Output of a DFT surrogate for known or invented materials (not calculations).

compound, symmetry, theory, clamped-ion dielectric permittivity ε(∞)
monoclinic Nd5B2O10F, C2/m, ML-HSE06, 3.52